Estimates for ideal, clean interfaces

Q: What does ML-predicted r²SCAN+rVV10 give for Ta$_{2}$Se(001) [P4/nmm] grown on K$_{2}$PdCl$_{4}$(001) [P4/mmm] (remark: this method failed a lab check: work of separation)?
A: The work of separation (WoS) is 0.19 J/m^2.

Task: estimate the ML-predicted r²SCAN+rVV10 result for Na(110) deposited on Sr-terminated SrVO$_{3}$(001) (cubic perovskite structure) (remark: this method has passed no lab check, and failed one on pairs that react).
Answer: interfacial cleavage energy 0.46 J/m^2

Q: What does ML-predicted r²SCAN+rVV10 give for Zr(0001) deposited on TaN(001) (rock salt structure) (remark: this method has passed no lab check, and failed one on pairs that react)?
A: The interfacial cleavage energy is 3.26 J/m^2.

Q: What does ML-predicted r²SCAN+rVV10 give for Nb(110) [Im-3m] grown on GeSe(001) [Pnma] (remark: this method failed a lab check: work of separation)?
A: The work of separation (WoS) is 2.77 J/m^2.

Q: What does ML-predicted r²SCAN+rVV10 give for Pt$_{2}$Ge(10-11) [P-62m] grown on TaAs(001) [I4$_{1}$md]?
A: The work of separation (WoS) is 4.09 J/m^2.

Q: What does ML-predicted r²SCAN+rVV10 give for VB$_{2}$(10-11) [P6/mmm] grown on YScO$_{3}$(001) [Pnma] (remark: this method failed a lab check: work of separation)?
A: The work of separation (WoS) is 1.65 J/m^2.

Q: What does ML-predicted r²SCAN+rVV10 give for V$_{2}$AlC(0001) [P6$_{3}$/mmc] grown on K$_{3}$As(0001) [P6$_{3}$/mmc] (remark: this method failed a lab check: work of separation)?
A: The work of separation (WoS) is 0.94 J/m^2.

Q: What does ML-predicted r²SCAN+rVV10 give for NbGa$_{3}$(112) [I4/mmm] grown on Ir$_{2}$Si(010) [Pnma]?
A: The work of separation (WoS) is 3.84 J/m^2.

Q: What does ML-predicted r²SCAN+rVV10 give for Fm-3m Rh(100) on Fm-3m InTe(100)?
A: The work of separation (WoS) is 2.71 J/m^2.

Q: What does ML-predicted r²SCAN+rVV10 give for RhTe(10-10) [P6$_{3}$/mmc] grown on ZrTe$_{3}$(10-1) [P2$_{1}$/m]?
A: The work of separation (WoS) is 0.57 J/m^2.

Task: estimate the ML-predicted r²SCAN+rVV10 result for TiAl$_{3}$(001) [I4/mmm] grown on ZnGeN$_{2}$(010) [Pna2$_{1}$] (remark: this method failed a lab check: work of separation).
Answer: work of separation (WoS) 3.15 J/m^2

Q: What does ML-predicted r²SCAN+rVV10 give for Nb$_{2}$Se(100) [C2/m] grown on PtGe$_{2}$(110) [Pnnm]?
A: The work of separation (WoS) is 1.57 J/m^2.

Q: What does ML-predicted r²SCAN+rVV10 give for Ru(10-10) [P6$_{3}$/mmc] grown on Pd$_{7}$Se$_{4}$(010) [P2$_{1}$2$_{1}$2]?
A: The work of separation (WoS) is 3.27 J/m^2.

Task: estimate the ML-predicted r²SCAN+rVV10 result for FeAl$_{6}$(001) [Cmcm] grown on Ni$_{2}$B(101) [I4/mcm].
Answer: work of separation (WoS) 4.06 J/m^2

Task: estimate the ML-predicted r²SCAN+rVV10 result for P4/nmm BaHI(001) on Ia-3 Ho2O3(100).
Answer: work of separation (WoS) 0.41 J/m^2

Task: estimate the ML-predicted r²SCAN+rVV10 result for RuAl(100) [Pm-3m] grown on ZrRh$_{3}$(111) [Pm-3m].
Answer: work of separation (WoS) 4.7 J/m^2

Q: What does ML-predicted r²SCAN+rVV10 give for VH$_{2}$(111) [Fm-3m] grown on TbTe(100) [Fm-3m]?
A: The work of separation (WoS) is 1.13 J/m^2.

Task: estimate the ML-predicted r²SCAN+rVV10 result for FePt(001) [P4/mmm] grown on CaMg$_{2}$N$_{2}$(0001) [P-3m1] (remark: this method failed a lab check: work of separation).
Answer: work of separation (WoS) 1.26 J/m^2

Q: What does ML-predicted r²SCAN+rVV10 give for LiPd(10-11) [P-6m2] grown on Hf(10-11) [P6$_{3}$/mmc]?
A: The work of separation (WoS) is 3.06 J/m^2.

Q: What does ML-predicted r²SCAN+rVV10 give for Rb$_{2}$Se(111) [Fm-3m] grown on Ca$_{3}$VN$_{3}$(010) [Cmcm]?
A: The work of separation (WoS) is 0.43 J/m^2.

Task: estimate the ML-predicted r²SCAN+rVV10 result for TaTe$_{4}$(100) [P4/mcc] grown on Ag$_{2}$SiS$_{3}$(001) [P2$_{1}$/c] (remark: this method failed a lab check: work of separation).
Answer: work of separation (WoS) 0.39 J/m^2

Task: estimate the ML-predicted r²SCAN+rVV10 result for SrPd$_{5}$(10-10) [P6/mmm] grown on HfN(100) [Fm-3m].
Answer: work of separation (WoS) 3.44 J/m^2

Q: What does ML-predicted r²SCAN+rVV10 give for BaMgF$_{4}$(010) [Cmc2$_{1}$] grown on ZnSnP$_{2}$(110) [I-42d]?
A: The work of separation (WoS) is 0.58 J/m^2.

Task: estimate the ML-predicted r²SCAN+rVV10 result for TaN(100) [Fm-3m] grown on PrOBr(001) [P4/nmm] (remark: this method failed a lab check: work of separation).
Answer: work of separation (WoS) 0.45 J/m^2

Task: estimate the ML-predicted r²SCAN+rVV10 result for Pm-3m FeNi3(111) on R-3 CaPdF6(01-12) (remark: this method failed a lab check: work of separation).
Answer: work of separation (WoS) 1.86 J/m^2

Task: estimate the ML-predicted r²SCAN+rVV10 result for IrO$_{2}$(100) [P4$_{2}$/mnm] grown on CaZrO$_{3}$(100) [Pnma] (remark: this method failed a lab check: work of separation).
Answer: work of separation (WoS) 2.42 J/m^2

Task: estimate the ML-predicted r²SCAN+rVV10 result for Fm-3m Co2MnSi(111) on C2/m CuAl(10-1).
Answer: work of separation (WoS) 4.05 J/m^2

Q: What does ML-predicted r²SCAN+rVV10 give for P6/mmm SrPd5(0001) on Pnma MoGe2(001)?
A: The work of separation (WoS) is 3.6 J/m^2.

Task: estimate the ML-predicted r²SCAN+rVV10 result for YMg(100) [Pm-3m] grown on Ta$_{5}$Si$_{3}$(110) [I4/mcm].
Answer: work of separation (WoS) 2.85 J/m^2

Task: estimate the ML-predicted r²SCAN+rVV10 result for Nb$_{3}$Te(110) [Pm-3n] grown on TiCoSb(110) [F-43m] (remark: this method failed a lab check: work of separation).
Answer: work of separation (WoS) 3.59 J/m^2

Task: estimate the ML-predicted r²SCAN+rVV10 result for YGe$_{3}$(010) [Cmcm] grown on TaSi$_{2}$(10-10) [P6$_{4}$22].
Answer: work of separation (WoS) 2.85 J/m^2

Task: estimate the ML-predicted r²SCAN+rVV10 result for TiSi$_{2}$(021) [Cmcm] grown on YB$_{2}$(11-20) [P6/mmm].
Answer: work of separation (WoS) 2.37 J/m^2